Estimates, from a fitted model

compound | ML-estimated a lattice parameter [Å]
Mn₂.₉₅Ga₀.₉H₀.₁ (P6₃/mmc) | 5.155
Ti₀.₀₅Nb₀.₉₅ (Im3̄m) | 3.496
YGe₂Pd₂ (I4/mmm) | 4.227
Sm₃Ni₂B₂O₃ (I4/mmm) | 3.977
Co6Pd (R-3) | 3.705
ScFe₂In₁₉.₃Sb₀.₇ (Fd3̄m) | 12.06
Al₀.₇₃In₀.₂₇P (R3m) | 4.056
BaInSiH (P3m1) | 4.482
Cu₃Ge₅P₆ (I4̄3m) | 8.48
Ca0.9Ho0.1Co1.4175Ir0.4725As2 (I4/mmm) | 4.135
Pt₀.₈₇Ir₀.₁₃ (Fm3̄m) | 5.531
Tm₄PtMg (F4̄3m) | 13.36
Ca₂PbTe₂ (P4/mbm) | 7.80
Ag2HgSiTe4 (I-42m) | 6.46
beryllium arsenide (Pn3̄m) | 5.392
BeIn2S4 (Fd-3m) | 10.49
SbMo₃ (Pm3̄n) | 5.370
LiCdAgSnTe₄ (I4̄) | 6.37
Ca₀.₁₃Mg₀.₈₇Cr₁.₉₂As₂ (I4/mmm) | 3.884
KTbPtC2 (P-3m1) | 4.739
Cs₂As₄Pb₃O₁₄ (P4/n) | 8.19
Ir₀.₈₇Re₀.₁₃ (P6₃/mmc) | 3.909
BeNiSbF (P4/nmm) | 4.145
Ca3.1Dy0.9Bi3 (I-43d) | 9.45